Estimates, from a fitted model

For each compound: ML-estimated fundamental gap [eV]; ML-estimated high-frequency dielectric constant
La2TaAgS4: 1.20 9.0
Sm2.76Ti0.24SiS6Br: 2.20 5.8
In2GePbSe6: 1.64 8.4
Ca3Fe4AgAs5: 0.33 13.4
NdTl6P2S10: 2.18 6.6
Sn0.5Zr0.5O2 (tin zirconium oxide): 4.79 4.25
NdMgYb5O10: 4.17 3.85
CsInSe1.94S0.06: 2.64 4.41
YbAs3N2: 1.10 9.6
K10Zn4Sn4Se17 (potassium zinc tin selenide): 2.21 4.75
TlCu0.9Ag0.1S2 (thallium copper silver sulfide): 1.18 9.7
Rb2SbPt3Se6: 1.32 7.7
CaN7ScSn4: 2.08 6.7
CsCa0.98Er0.02Cl2.84Br0.16: 7.79 2.65
Cs3W2BrO7: 4.40 2.91
NiC2(ON)2: 3.43 3.27